Estimates for ideal, clean interfaces

formula, theory, remark, result
hexagonal Zn(0001) deposited on orthorhombic Ag2SO4(001), estimated r2SCAN+rVV10, this method failed a lab check: work of separation, separation work 0.86 J m⁻²
C49 HfGe2(010) deposited on tetragonal PaAs2(001), estimated r2SCAN+rVV10, -, separation work 1.6 J m⁻²
tetragonal Sr3Ti2O7(001) deposited on matlockite-type BaHCl(001), estimated r2SCAN+rVV10, -, separation work 0.28 J m⁻²
hexagonal MnBi(10-10) deposited on rhombohedral LaAlO3(10-14), estimated r2SCAN+rVV10, this method failed a lab check: work of separation, separation work 0.88 J m⁻²
Fd-3m MgAl2O4(111) on P63/mmc WS2(0001), estimated r2SCAN+rVV10, -, separation work 0.91 J m⁻²
monoclinic Te2O5(10-1) deposited on orthorhombic PdF4(100), estimated r2SCAN+rVV10, -, separation work 0.88 J m⁻²
hexagonal NbN(10-10) deposited on hexagonal Sr(0001), estimated r2SCAN+rVV10, -, separation work 2.16 J m⁻²
defect chalcopyrite ZnIn2Se4(100) deposited on cubic SiGe(110), estimated r2SCAN+rVV10, -, separation work 1.11 J m⁻²
Fm-3m Rh(100) on Fm-3m ZrB12(100), estimated r2SCAN+rVV10, -, separation work 5.45 J m⁻²
La(111) on CaO(110) (rock salt structure), estimated r2SCAN+rVV10, this method failed a lab check: a work of adhesion's change between two substrates, ideal work of separation (W_sep) 1.68 J m⁻²
cubic LaRu2(100) deposited on C11b TaNi2(110), estimated r2SCAN+rVV10, -, separation work 3.63 J m⁻²
face-centered cubic Ac(111) deposited on tetragonal Sr2TiO4(110), estimated r2SCAN+rVV10, this method failed a lab check: work of separation, separation work 1.29 J m⁻²
I4/mcm Hf2Ge(101) on Pmc21 AlGaN2(100) [wurtzite (11-20)], estimated r2SCAN+rVV10, this method failed a lab check: work of separation, separation work 2.49 J m⁻²
cubic MgPd(110) deposited on cementite-type Cr3C(010), estimated r2SCAN+rVV10, -, separation work 3.6 J m⁻²
3C-Ag(100) deposited on tetragonal MoB(001), estimated r2SCAN+rVV10, -, separation work 2.5 J m⁻²
orthorhombic InGaN2(100) [wurtzite (11-20)] deposited on trigonal CaZn2P2(10-11), estimated r2SCAN+rVV10, -, separation work 1.5 J m⁻²
tetragonal Hf5Te4(100) deposited on NaCl-type InTe(111), estimated r2SCAN+rVV10, -, separation work 0.86 J m⁻²
cubic MgPd(111) deposited on monoclinic CuAl(001), estimated r2SCAN+rVV10, -, separation work 3.11 J m⁻²
tetragonal TiH2(112) deposited on hexagonal GaN(11-20), estimated r2SCAN+rVV10, this method failed a lab check: work of separation, separation work 1.99 J m⁻²
hexagonal Sm(0001) deposited on tetragonal LaCuOSe(101), estimated r2SCAN+rVV10, this method failed a lab check: work of separation, separation work 1.87 J m⁻²
trigonal Ti6O(0001) deposited on cubic NbRuSb(110), estimated r2SCAN+rVV10, this method failed a lab check: work of separation, separation work 3.89 J m⁻²
Pm-3m TmTl(110) on F-43m CdSe(100), estimated r2SCAN+rVV10, this method failed a lab check: work of separation, separation work 1.4 J m⁻²
body-centered cubic K(111) deposited on MAX-phase Ti2GaN(0001), estimated r2SCAN+rVV10, -, separation work 1.13 J m⁻²
FeSi-type PdGa(110) deposited on orthorhombic Si2CN4(100), estimated r2SCAN+rVV10, this method failed a lab check: work of separation, separation work 1.23 J m⁻²
cubic GaSb(110) deposited on rhombohedral NaHoS2(10-14), estimated r2SCAN+rVV10, -, separation work 0.35 J m⁻²
CsCl-type VTc(111) deposited on face-centered cubic Au(100), estimated r2SCAN+rVV10, -, separation work 3.54 J m⁻²
Fm-3m NdSb(100) on Pm-3m TbMg(111), estimated r2SCAN+rVV10, -, separation work 1.3 J m⁻²
tetragonal Mo2B(101) deposited on monoclinic NbTe2(10-1), estimated r2SCAN+rVV10, -, separation work 1.92 J m⁻²
Re(0001) on MgB-ended MgB2(10−14) (aluminium diboride structure), estimated r2SCAN+rVV10, "this method has passed no lab check, and failed one on pairs that react", ideal work of separation (W_sep) 3.34 J m⁻²
hexagonal Tc(0001) deposited on orthorhombic IrGe(001), estimated r2SCAN+rVV10, -, separation work 3.66 J m⁻²
tetragonal Ti4O5(001) deposited on cubic BAs(100), estimated r2SCAN+rVV10, this method failed a lab check: work of separation, separation work 2.24 J m⁻²
orthorhombic CaAg(010) deposited on hexagonal NbN(10-11), estimated r2SCAN+rVV10, -, separation work 1.83 J m⁻²